Estimated by a model fitted to DFT

## ferroelectric orthorhombic HfO2, Ta_Hf–N_i pair
ML-estimated HSE06 results
remark: shallow levels aren't counted
(-3/-4) CTL below the CBM: 0.61 eV